ZrAlOxNy glass (Zr:Al = 91:9, O:N = 65:35) by ML-r2SCAN+rVV10 (remark: a learned potential made the glass) => gravimetric density 5.42 g/cc
La2GeTe4 [C2/m] by ML-r2SCAN+rVV10 and PBEsol => optical dielectric constant 13.4